ordered CaSe0.5S0.5 (#122), Sr-for-S substitution (SrS) by ML-r2SCAN+rVV10 with HSE06 band edges (remark: further charges may be stable) => acceptor ionization energy (0/-) 3.66 eV
Fm-3m Rh(110) on I41/amd CaCrO4(110) by ML-r2SCAN+rVV10 with HSE06 band edges (remark: this method failed a lab check) => n-type SBH 0.35 eV
Hf6VSi (#139) by ML-r2SCAN meta-GGA => estimated band gap E_g 0.00 eV
Mg3NbTi4N8(112) surface (#6) by ML-r2SCAN meta-GGA => surface energy per unit area 1.47 J/m^2
Ta2MnRu5B2 (#127) by ML-r2SCAN meta-GGA => formation energy from the elements -0.50 eV per atom
Y3RhAu2 (#123) by ML-r2SCAN meta-GGA => B_0 100 GPa
Mn5Si3O12 (#88) by ML-r2SCAN+U (remark: without LO-TO splitting) => ω_max(Γ) 1009 1/cm
Ca0.5Pb0.5Zr0.25Hf0.75O3–Bi0.5La0.5InO3 heterointerface on a (001) BiScO3 substrate by an ML model of a dielectric-dependent hybrid + SOC (remark: this method failed a lab check) => conduction band offset of La0.5Bi0.5InO3 with respect to Ca0.5Pb0.5Zr0.25Hf0.75O3 -0.68 eV
Cd2TeSe (I-42d), In on Cd's site, in the growth that favours it most by ML-r2SCAN+rVV10 with HSE06 band edges (remark: further charges may be stable) => ΔH_f (E_F = E_VBM + E_g/2) -0.23 eV
Mg24Bi8N7 (#221) by ML-r2SCAN meta-GGA => estimated band gap E_g 0.00 eV
amorphous gallium-silicon-selenium (6 at.% Ga, 13 at.% Si and 81 at.% Se) by ML-r2SCAN+D3 (remark: a learned potential made the glass) => formation energy -0.19 eV per atom
monolayer WSe2 on TiSe2 by ML-r2SCAN+rVV10 => W_ad (unrelaxed) 0.29 J/m^2
NdOCl (#129), antisite O on the Cl sublattice (OCl) by ML-DD-RSH-CAM (remark: further charges may be stable; 4f levels left out) => acceptor ionization energy (0/-) 3.37 eV
P-6m2 WC(10-10) on I41/amd TbPO4(100) by ML-r2SCAN+rVV10 with HSE06 band edges (remark: this method failed a lab check; 4f levels left out) => n-type SBH 4.29 eV
Lu7MgCl12 (P213) by ML-r2SCAN meta-GGA => electron effective mass 2.72 mₑ
ThGa8C7(01-18) surface (#166) by ML-RPBE => DFT-RPBE adsorption energy E_ads of C 2.63 eV
Mg2SiO4 (#62), F-for-O substitution (FO), in the growth limit that most favours this defect by ML-r2SCAN with HSE06 band edges (remark: further charges may be stable) => ΔH_f (E_F = E_VBM + E_g/2) 0.50 eV
YScRhZn(210) surface (#216) by ML-r2SCAN meta-GGA => surface energy per unit area 1.35 J/m^2
ZrCd5O4(BO3)2 (#62) by ML-r2SCAN meta-GGA => B_0 139 GPa
MnH3C7O3 (#2) by ML-HSE06 hybrid DFT (remark: without LO-TO splitting) => ω_max(Γ) 3188 1/cm
La2Al2Ga3B3O15 (P6322) by ML-r2SCAN, quasi-harmonic to first order => α_V/3 at room temperature (r2SCAN) 4.7 ppm/K
CuCd2GaS4 (#8), Cu interstitial (Cu_{i}) by ML-HSE06 hybrid DFT (remark: further charges may be stable) => E(+/0) - E_VBM 1.13 eV
2L-V2S by ML-r2SCAN+rVV10 (remark: this method failed a lab check) => work of adhesion (W_ad) 0.518 J/m^2
amorphous Pb/P-doped La2O3 (12 cation % Pb and 5 cation % P) by ML-r2SCAN+rVV10 (remark: a learned potential made the glass) => elastic modulus 67 GPa
BiIrSe (#198), Sb-for-Se substitution (SbSe) by ML-r2SCAN with HSE06 band edges (remark: further charges may be stable) => acceptor ionization energy (0/-) 0.00 eV
Tl2HgO2 (#12) by ML-r2SCAN+U (remark: without LO-TO splitting) => ω_max(Γ) 536 1/cm
RuTa on a-Al2O3, interfacial oxygen 2 nm⁻² by ML-r2SCAN meta-GGA (remark: a learned potential made the glass; this method failed a lab check) => EWF 4.24 eV
Y4Zr4Si2As3Se3 (P2/c) by ML-r2SCAN meta-GGA => intrinsic resistivity at 300 K 28.2 micro-ohm cm
Hf5O2 (C2/c), (11-1) surface by ML-r2SCAN+rVV10 => work function Φ 3.41 eV
InSBr(001) surface (#59) by ML-r2SCAN+rVV10 => E_vac − E_VBM 7.17 eV
La2Y12S21 (#1) by ML-HSE06 hybrid DFT => optical permittivity ε_opt 5.93
K2Se3O10 (#15) by ML-r2SCANh => low-frequency dielectric constant 5.99